These calculated values have been blurred a little, so none is exact.

We consider vacancy-mediated S diffusion on the O sublattice in monoclinic Al2O3 (C2/m, monoclinic, θ-phase, q = 0) (remark: At the highest saddle the closed shell isn't the lowest electronic state), for which the approximate HSE06 hybrid DFT highest solute-jump saddle-point energy E_sp is about 3.97 eV.
Method: approximate r2SCAN meta-GGA; property: highest solute-jump saddle-point energy E_sp; structure: vacancy-mediated Ge diffusion on the Ga sublattice in cubic GaP (F-43m, cubic, zinc-blende, q = -2); value: 1.53 eV.
We report the approximate HSE06 hybrid DFT highest solute-jump saddle-point energy E_sp for vacancy-mediated In diffusion on the Sn sublattice in tetragonal SnO2 (P42/mnm, tetragonal, rutile, q = -5) (remark: r2SCAN's barrier changed by -0.46 eV from the smaller supercell to the larger, so it may not be converged in the cell's size; The guest and the vacancy have formal charges of one sign, so they may repel, and be kept together only by the definition) as 2.3 eV.
In the case of vacancy-mediated N diffusion on the O sublattice in cubic MgO (Fm-3m, cubic, rock-salt, q = -1), the highest solute-jump saddle-point energy E_sp from approximate r2SCAN meta-GGA is 5.0 eV.
The predicted highest solute-jump saddle-point energy E_sp for vacancy-mediated Nb diffusion on the Co sublattice in cubic CoSi2 (Fm-3m, cubic, fluorite-type), using approximate r2SCAN meta-GGA, is about 1.39 eV.
The highest solute-jump saddle-point energy E_sp for Zn migration by the vacancy mechanism in TiN (Fm-3m, rock-salt, on Ti's site, paired with a vacancy of Ti), according to approximate r2SCAN meta-GGA, is about 0.95 eV.
For vacancy-mediated N diffusion on the O sublattice in cubic MgO (Fm-3m, cubic, rock-salt, q = -1), the highest solute-jump saddle-point energy E_sp expected from approximate r2SCAN meta-GGA is 5.8 eV.
Q: What is the approximate r2SCAN meta-GGA highest solute-jump saddle-point energy E_sp for vacancy-mediated N diffusion on the O sublattice in orthorhombic HfO2 (Pca21, orthorhombic, polar orthorhombic, q = +1)? A: about 1.16 eV.
Evaluating the highest solute-jump saddle-point energy E_sp for vacancy-mediated C diffusion on the O sublattice in cubic MgO (Fm-3m, cubic, rock-salt, q = 0, unpaired electrons: 2) (remark: If the spin changes on the way, to 0 unpaired electrons, the barrier in r2SCAN could be as low as 3.45 eV; If the spin changes on the way, to 0 unpaired electrons, the barrier in HSE06 could be as low as 3.22 eV) with approximate r2SCAN meta-GGA gives about 3.0 eV.
Applied to vacancy-mediated Mo diffusion on the Ag sublattice in cubic Ag (Fm-3m, cubic, fcc), approximate r2SCAN meta-GGA gives the highest solute-jump saddle-point energy E_sp as about 0.52 eV.
We consider P migration by the vacancy mechanism in Si3N4 (P63/m, β-phase, on N's site, paired with a vacancy of N, charge +1) (remark: At the highest saddle the closed shell isn't the lowest electronic state), for which the approximate HSE06 hybrid DFT highest solute-jump saddle-point energy E_sp is about 3.5 eV.
According to approximate r2SCAN meta-GGA, the highest solute-jump saddle-point energy E_sp for vacancy-mediated Ti diffusion on the In sublattice in cubic In2O3 (Ia-3, cubic, bixbyite, q = -2) (remark: The lowest form's or the saddle's largest moves, in the smaller cell and then in HSE06, add up to over 0.8 Å, so HSE06's value is less sure) equals about 2.6 eV.
The value we adopt for the approximate r2SCAN meta-GGA highest solute-jump saddle-point energy E_sp of vacancy-mediated Au diffusion on the Ni sublattice in cubic Ni (Fm-3m, cubic, fcc) is 0.56 eV.
Estimated highest solute-jump saddle-point energy E_sp for vacancy-mediated Zr diffusion on the Mo sublattice in cubic Mo (Im-3m, cubic, bcc) (approximate r2SCAN meta-GGA): about 1.3 eV.
